These calculated values have been blurred a little, so none is exact.

We consider diffusion of interstitial carbon in bulk 2H-WS2 (#194, q=0), for which the approximate r²SCAN upper bound on the migration barrier (in all three dimensions) is 2.9 eV.
The approximate r²SCAN upper bound on the migration barrier (in all three dimensions) for diffusion of oxygen-site nitrogen via oxygen vacancies in garnet Al5Y3O12 (#230, q=-1) (remark: At the highest saddle the closed shell isn't the lowest electronic state) is about 3.36 eV.
For diffusion of interstitial phosphorus in orthorhombic Si2N2O (#36, q=+1), the approximate r²SCAN upper bound on the migration barrier (within the (1 0 0) plane) is about 3.08 eV.
In the case of diffusion of interstitial phosphorus in zircon-type HfSiO4 (#141, q=-1), the upper bound on the migration barrier (in all three dimensions) from approximate r²SCAN is about 1.33 eV.
The upper bound on the migration barrier (in all three dimensions) for diffusion of interstitial nickel in AlN (q=0), according to approximate r²SCAN, is about 1.88 eV.
For Ni migration by the interstitial mechanism in YOF (R-3m, rhombohedral, charge 0), approximate r²SCAN gives the upper bound on the migration barrier (in all three dimensions) as about 1.01 eV.
As for diffusion of interstitial iron in polar orthorhombic HfO2 (#29, q=+3, unpaired electrons: 1) (remark: If the spin changes on the way, to 5 unpaired electrons, the barrier in r2SCAN could be as low as 2.20 eV; If the spin changes on the way, to 5 unpaired electrons, the barrier in HSE06 could be as low as 2.04 eV; If the spin changes on the way, to 3 unpaired electrons, the barrier in r2SCAN in the smaller cell could be as low as 2.30 eV), the upper bound on the migration barrier (within the (0 1 0) plane) with approximate r²SCAN comes out at about 3.3 eV.
The short answer is that the approximate r²SCAN upper bound on the migration barrier (in all three dimensions) for diffusion of interstitial vanadium in ordered zinc-blende GaInAs2 (#115, q=+2, unpaired electrons: 3) is about 1.34 eV.
Note on diffusion of interstitial phosphorus in hexagonal La2O3 (#164, q=-1): upper bound on the migration barrier (in all three dimensions) with approximate r²SCAN is about 1.39 eV.
Q: What is the approximate r²SCAN upper bound on the migration barrier (in all three dimensions) for diffusion of interstitial nitrogen in monoclinic HfO2 (#14, q=+3)? A: 2.43 eV.
Our approximate r²SCAN estimate of the upper bound on the migration barrier (within the (0 1 0) plane) for W migration by the interstitial mechanism in HfZrO4 (Pc, ordered ferroelectric, charge +2) is about 3.7 eV.
